Machine-learning estimates for materials that may not exist (not calculations)

Q: What does ML-r2SCAN give for the (100) surface of GaFe4P3 in Pnma?
A: The E_vac − EF is 4.8 eV.

Task: estimate the ML-r2SCAN+rVV10 result for SrScBi (110) in P213, #198.
Answer: E_vac − EF 2.7 eV

Q: What does ML-r2SCAN give for Pt4Ge5 (20-1) in P21/m, #11?
A: The E_vac − EF is 4.8 eV.

Task: estimate the ML-r2SCAN+rVV10 result for HfZr2 (01-12) in P-3m1, #164.
Answer: E_vac − EF 3.7 eV